formula & method & Schottky barrier height for electrons [eV] \\
\hline
Cu(111)/LaScO3(001) stack & ML-r2SCAN+rVV10 with HSE06 band edges & 2.49 \\